Estimated by a model fitted to DFT

Formula	Case	Theory	Binding energy of the complex (positive if bound) for Fermi energy at mid-gap [eV]
ferroelectric orthorhombic hafnium oxide	complex of substitutional yttrium on the hafnium site and substitutional niobium on the hafnium site (Y_{Hf}–Nb_{Hf})	ML-predicted HSE06 hybrid DFT	0.28